# Values estimated by a neural network

Lu3GaO6 (P21, No. 4)
functional: ML-r2SCAN
shear modulus: 73 GPa

Ta9O21(PO4) (I-4, No. 82)
functional: ML-r2SCAN
heat of formation: -3.05 eV atom⁻¹